Please note that all values here are machine-learned estimates of the indicated method's results, not actual calculations or measurements. Some random noise has been added.

For a layer of Al(111) on a substrate of TaSi2(11-21) (C40 structure) with 1.0e15 atoms/cm² of O sandwiched between them (remark: not checked against measurements), the ML-estimated r2SCAN interfacial work of separation (both surfaces relaxed, impurity retained by the one that binds it more strongly) is about 1.1 J/m2.
Our ML-estimated r2SCAN estimate of the work of separation for the interface between TiN(001) and CuAl2-type Ni2B(101) containing N at a dose of 6.3e14 cm^-2 (remark: not checked against measurements) is 0.8 J/m2.
For Cu(001) deposited over 2/3 ML of C on V2C(111) (ζ-Fe2N structure) (remark: not checked against measurements), the relaxed interfacial work of separation expected from ML-estimated r2SCAN is 2.2 J/m2.
Evaluating the relaxed work of separation (cost per unit area of detaching the film, with the impurity on the more favourable face) for the Sb(0001)/Si-ended FeSi-type CoSi(111) junction incorporating 6.0 atoms/nm² of Cl (remark: this method has passed no lab check, and failed one on pairs that react) with ML-estimated r2SCAN+rVV10 gives 0.5 J/m2.
